Machine-learning estimates, not calculations

Calculations on tetragonal Hf3Te2 (001) covered by bcc Na (110) with estimated r²SCAN+rVV10 yield a W_sep of 0.6 J m⁻².
With estimated r²SCAN+rVV10, we obtain for Fm-3m NiSi2(110) on I4/mmm In(001) a W_sep of 1.2 J m⁻².
With estimated r²SCAN+rVV10, we obtain for rhombohedral PdCoO2 (01-12) covered by orthorhombic Zr3AlN (001) a W_sep of 3.5 J m⁻².
Calculations on a Hf (0001)/W5Si3-type Mo5Si3 (101) stack with estimated r²SCAN+rVV10 (remark: this method has passed no lab check, and failed one on pairs that react) yield a W_sep of 4.5 J m⁻².
Calculations on orthorhombic Ba2ZnBi2 (011) covered by tetragonal K2PdCl4 (100) with estimated r²SCAN+rVV10 yield a W_sep of 0.5 J m⁻².
With estimated r²SCAN+rVV10, we obtain for P63mc Ru7B3(10-10) on Fm-3m Cu(111) a W_sep of 3.6 J m⁻².
Calculations on B2 TiRe (111) covered by tetragonal Sn (100) with estimated r²SCAN+rVV10 yield a W_sep of 3.6 J m⁻².
With estimated r²SCAN+rVV10, we obtain for Pnma Ru2Si(010) on F-43m CdSe(110) (remark: this method failed a lab check: work of separation) a W_sep of 1.6 J m⁻².
With estimated r²SCAN+rVV10, we obtain for Pm-3m K3AuO(100) on P4/nmm WO3(001) a W_sep of 0.7 J m⁻².
With estimated r²SCAN+rVV10, we obtain for rhombohedral RbLuS2 (0001) covered by tetragonal Ca4As2O (101) a W_sep of 0.6 J m⁻².
Calculations on an In (101)/C40-type NbSi2 (11−21) stack with estimated r²SCAN+rVV10 (remark: this method has passed no lab check, and failed one on pairs that react) yield a W_sep of 1.9 J m⁻².
Calculations on monoclinic LaVO4 (010) covered by fluorite-type NiSi2 (111) with estimated r²SCAN+rVV10 (remark: this method failed a lab check: work of separation) yield a W_sep of 0.8 J m⁻².
With estimated r²SCAN+rVV10, we obtain for TaN (10-10) [P-6m2] covered by hexagonal Ru (10-10) a W_sep of 3.3 J m⁻².
With estimated r²SCAN+rVV10, we obtain for hexagonal Mg (10-10) covered by tetragonal TiSb2 (101) a W_sep of 1.4 J m⁻².
With estimated r²SCAN+rVV10, we obtain for Pm-3m Pd3Sn(111) on Pnma LaBO3(011) (remark: this method failed a lab check: work of separation) a W_sep of 0.8 J m⁻².
Calculations on Pm-3m TbMg(100) on Cmcm TiSi2(010) with estimated r²SCAN+rVV10 yield a W_sep of 3.2 J m⁻².
Calculations on trigonal SrZn2As2 (10-11) covered by monoclinic CuAl (11-2) with estimated r²SCAN+rVV10 (remark: this method failed a lab check: work of separation) yield a W_sep of 1.3 J m⁻².
Calculations on P63/mcm Ti5Si3(0001) on Fm-3m SrF2(111) with estimated r²SCAN+rVV10 (remark: this method failed a lab check: work of separation) yield a W_sep of 1.3 J m⁻².
Calculations on trigonal CaCd2As2 (0001) covered by cubic CdTe (111)B with estimated r²SCAN+rVV10 yield a W_sep of 0.6 J m⁻².
Calculations on hexagonal TaB2 (0001) covered by trigonal TiTe2 (0001) with estimated r²SCAN+rVV10 yield a W_sep of 1.7 J m⁻².
With estimated r²SCAN+rVV10, we obtain for P4/mbm Mo3B2(100) on I4/mmm Ba2PbO4(112) (remark: this method failed a lab check: work of separation) a W_sep of 3.3 J m⁻².
Calculations on orthorhombic AgCuS (010) covered by zinc-blende BeTe (110) with estimated r²SCAN+rVV10 yield a W_sep of 0.7 J m⁻².
Calculations on Immm Nb3B4(001) on I4/mmm Gd2BiO2(103) with estimated r²SCAN+rVV10 yield a W_sep of 2.5 J m⁻².
Calculations on a TiAl (101)/fluorite-type CeO2 (111) stack with estimated r²SCAN+rVV10 (remark: this method failed a lab check: a work of adhesion's change between two substrates) yield a W_sep of 2.8 J m⁻².
Calculations on a Sb (0001)/rock salt-type HfC (110) stack with estimated r²SCAN+rVV10 (remark: this method has passed no lab check, and failed one on pairs that react) yield a W_sep of 1.9 J m⁻².
With estimated r²SCAN+rVV10, we obtain for cubic ScPt (111) covered by orthorhombic RuB2 (110) a W_sep of 3.3 J m⁻².
With estimated r²SCAN+rVV10, we obtain for a Ti (0001)/S-terminated 211 MAX-type Ti2SC (0001) stack (remark: this method has passed no lab check, and failed one on pairs that react) a W_sep of 3.8 J m⁻².
With estimated r²SCAN+rVV10, we obtain for Pm-3m PdCu3(100) on P63/mmc Zn(0001) a W_sep of 2.8 J m⁻².
Calculations on P63/mmc Nb2AlC(0001) on R-3m Ti8C5(0001) with estimated r²SCAN+rVV10 yield a W_sep of 6 J m⁻².
Calculations on orthorhombic Ru2Si (001) covered by monoclinic Ni3Sn4 (100) with estimated r²SCAN+rVV10 yield a W_sep of 3.5 J m⁻².
Calculations on rhombohedral Bi2Te2Se (0001) covered by hexagonal MoN (11-20) with estimated r²SCAN+rVV10 (remark: this method failed a lab check: work of separation) yield a W_sep of 1.2 J m⁻².
Calculations on cubic LaAlO3 (110) covered by perovskite GdGaO3 (001) with estimated r²SCAN+rVV10 yield a W_sep of 3.4 J m⁻².